Values estimated by a neural network (not simulated directly)

ML-r2SCAN meta-GGA predicts that Ag1 Rh1 Sc6 in I4/mmm, #139 has an interband ε2 at 1.5 eV of 17.6.
ML-r2SCAN meta-GGA gives B4 Gd1 V4 in P4_2/nmc, #137 an interband ε2 at 1.5 eV of 27.1.
ML-r2SCAN meta-GGA gives ZrSc8NbAs10 in P6mm an interband ε2 at 1.5 eV of 13.7.
ML-r2SCAN meta-GGA predicts that Ga2 Mg3 Ru1 in Immm, #71 has an interband ε2 at 1.5 eV of 18.5.